Approximate values from a learned model for possibly hypothetical materials:

Compound; Space group; System; Theory; Remark; Transition level above valence band (0/-1) [eV]
Rb4GeO4; P-1; Ga atom occupying a Ge lattice site; ML-r2SCAN with HSE06 band edges; further charges may be stable; 2.19
Sr3Mg2Mn4As3P3; Pnnm; Sr vacancy defect; ML-HSE06; further charges may be stable; 0.07
ZnGa2Te4 (zinc gallium telluride); I-4; Mg atom occupying a Ga lattice site; ML-HSE06; further charges may be stable; 0.04
Cu2CdSiTeSe3; Cm; Ga atom occupying a Si lattice site; ML-HSE06; further charges may be stable; 0.05
Ca2PtTiO6; P21/c; Pt on Ti's site; ML-r2SCAN with HSE06 band edges; further charges may be stable; 2.51
Si2P2S6; Pc; S vacancy; ML-DD-RSH-CAM; further charges may be stable; 3.28
ZrF4; P21/c; Al on Zr's site; ML-HSE06; further charges may be stable; 1.94
InTe (indium monotelluride); R3m; Sb atom occupying a Te lattice site; ML-HSE06; further charges may be stable; 0.01
Cu2ZnSiTe2S2; C2; O on Te's site; ML-HSE06; further charges may be stable; 1.44
BaMgBiF; P4/nmm; O atom occupying a F lattice site; ML-HSE06; further charges may be stable; 0.01
Zn4V2O9; P21; La atom occupying a vanadium lattice site; ML-r2SCAN with HSE06 band edges; further charges may be stable; 1.30
As2S3 (arsenic(III) sulfide); P-1; C atom occupying an As lattice site; ML-r2SCAN+rVV10 with HSE06 band edges; further charges may be stable; 0.94
Cu3PS4 (copper thiophosphate); Pmn21; Mn atom occupying a Cu lattice site; ML-HSE06; further charges may be stable; 1.99
PtS2; P-3m1; As on S's site; ML-r2SCAN+rVV10 with HSE06 band edges; further charges may be stable; 0.18
Sr3Ga3SbSi2O14; P321; Mg atom occupying a Sr lattice site; ML-DD-RSH-CAM; further charges may be stable; 6.49
AuGaSiO5; Cm; interstitial O; ML-r2SCAN with HSE06 band edges; further charges may be stable; 2.15
RaGa2Ge2O8; C2/c; Ga on the Ge site; ML-HSE06; further charges may be stable; 1.44
Al2Si3Au10Se6S9; P212121; S vacancy defect; ML-DD-RSH-CAM; further charges may be stable; 2.20
LiAgAl2S4; Pc; Ru atom occupying a Li lattice site; ML-r2SCAN with HSE06 band edges; further charges may be stable; 3.08
La2O3 (lanthana); Ia-3; vanadium atom occupying a La lattice site; ML-r2SCAN with HSE06 band edges; further charges may be stable; 4.01
K2TiO3; Cmcm; Nb on Ti's site; ML-HSE06; further charges may be stable; 5.06
Cs2CdF4; I4/mmm; interstitial F; ML-r2SCAN+rVV10 with HSE06 band edges; further charges may be stable; 1.62
Rb2Bi2(SeO3)3F2; Cm; Cl on O's site; ML-HSE06; further charges may be stable; 2.67
NaBC; P63/mmc; Na vacancy; ML-HSE06; further charges may be stable; 0.01
Ca5Si2N6; C2/m; Lu atom occupying a Ca lattice site; ML-r2SCAN with HSE06 band edges; further charges may be stable; 3.51
BaGe2Sb2; P42mc; Sb vacancy; ML-DD-RSH-CAM; further charges may be stable; 0.01
La3AlO6; Cmc21; Ti on Al's site; ML-HSE06; further charges may be stable; 5.16
PoS2; P63/mmc; N on Po's site; ML-HSE06; further charges may be stable; 0.61
SrMg5P4; P-3m1; P vacancy defect; ML-HSE06; further charges may be stable; 1.99
AgZnInTe3; Cm; Ag vacancy defect; ML-DD-RSH-CAM; further charges may be stable; 0.02
CsY3F10; Fm-3m; Se atom occupying a F lattice site; ML-HSE06; further charges may be stable; 4.63
ScVO4 (scandium vanadate); Cmcm; Zr atom occupying a Sc lattice site; ML-HSE06; further charges may be stable; 4.57